Approximate values from a learned model (not calculations):

ML-r2SCAN+rVV10 with HSE06 band edges gives tetragonal TiAl$_{3}$(001) on a cubic K$_{2}$Pt(111) substrate (remark: this method failed a lab check) an n-type Schottky barrier of 0.1 eV. ML-r2SCAN+rVV10 with HSE06 band edges gives perovskite Ti$_{3}$AlC(110) on a tetragonal La$_{2}$O$_{2}$Te(103) substrate (remark: this method failed a lab check) an n-type Schottky barrier of 0.7 eV. ML-r2SCAN+rVV10 with HSE06 band edges gives cubic YMg(110) on a tetragonal PrSF(001) substrate (remark: this method failed a lab check; 4f levels left out) an n-type Schottky barrier of -0.4 eV. ML-r2SCAN+rVV10 with HSE06 band edges predicts that cubic PdCu$_{3}$(100) on a tetragonal BaSrTi$_{2}$O$_{6}$(110) [perovskite (100)] substrate (remark: this method failed a lab check) has an n-type Schottky barrier of 0.2 eV. ML-r2SCAN+rVV10 with HSE06 band edges gives cubic FeCo(110) on an emplectite BiCuS$_{2}$(001) substrate (remark: this method failed a lab check) an n-type Schottky barrier of 0.1 eV. ML-r2SCAN+rVV10 with HSE06 band edges gives cubic ZrRh$_{3}$(111) on an orthorhombic InBr(010) substrate (remark: this method failed a lab check) an n-type Schottky barrier of 0.5 eV. ML-r2SCAN+rVV10 with HSE06 band edges gives I4/mcm Fe2B(001) on F-43m GaAs(110) (remark: this method failed a lab check) an n-type Schottky barrier of 0.4 eV. ML-r2SCAN+rVV10 with HSE06 band edges predicts that tetragonal TiAlN$_{2}$(001) [rock salt (100)] on a SiO$_{2}$(001) [P4$_{1}$2$_{1}$2] substrate (remark: this method failed a lab check) has an n-type Schottky barrier of 2.5 eV.